Surrogate-model predictions

[ML-HSE06] HfO2 (Pca21, No. 29), hafnium-site strontium complexed with fluorine at an interstitial site: binding energy (positive if they attract) (Sr_Hf(0) + F_i(-1) → Sr_Hf–F_i(-1)) = 1.84 eV
[ML-estimated HSE06] alpha-quartz O2Si, silicon-site arsenic complexed with silicon-site boron: binding energy (positive if they attract) (between neutral defects) = 3.99 eV
[ML-HSE06] c-Si, carbon on a lattice site complexed with tungsten on a lattice site: binding energy (positive if they attract) (C_Si(0) + W_Si(+2) → C_Si–W_Si(+2)) = -0.2 eV
[surrogate HSE06] beta-Ga2O3 (C2/m), Zr on Ga's site next to Zr on Ga's site: binding energy (positive if they attract) (between neutral defects) = -0.31 eV
[estimated HSE06] θ-Al2O3 (C2/m), Ga on Al's site next to interstitial Cl: binding energy (positive if they attract) (Ga_Al(0) + Cl_i(+1) → Ga_Al–Cl_i(+1)) = 0.11 eV
[ML-predicted HSE06] monoclinic O2Zr, chlorine at an interstitial site complexed with iron at an interstitial site: binding energy (positive if they attract) (between neutral defects) = 0.74 eV
[surrogate HSE06] 4H-CSi, carbon-site aluminum complexed with fluorine at an interstitial site: binding energy (positive if they attract) (between neutral defects) = 2.6 eV
[ML-predicted HSE06] wurtzite GaN, gallium-site lutetium complexed with gallium-site yttrium: binding energy (positive if they attract) (Fermi level at mid-gap) = -0.07 eV
[ML-estimated HSE06] HfZrO4 (Pc), Ag on Zr's site next to Re on Hf's site, an ordered alloy: binding energy (positive if they attract) (Ag_Zr(0) + Re_Hf(+3) → Ag_Zr–Re_Hf(+3)) = 0.31 eV
[ML-HSE06] wurtzite OZn, oxygen-site carbon complexed with a zinc vacancy: binding energy (positive if they attract) (between neutral defects) = 3.59 eV
[ML-HSE06] zinc blende SZn (F-43m, No. 216), zinc-site molybdenum complexed with sodium at an interstitial site: binding energy (positive if they attract) (Fermi level at the valence band's top) = -0.84 eV
[ML-predicted HSE06] HfO4Si (I41/amd, No. 141), silicon-site aluminum complexed with hafnium-site niobium: binding energy (positive if they attract) (Fermi level at the conduction band's bottom) = -0.72 eV